# Neural-network predictions (not simulated directly)

amorphous Al51Si33Sc16 oxide was studied in ML-r²SCAN (remark: a learned potential made the glass), where its per-atom formation energy equals -3.1 eV atom⁻¹.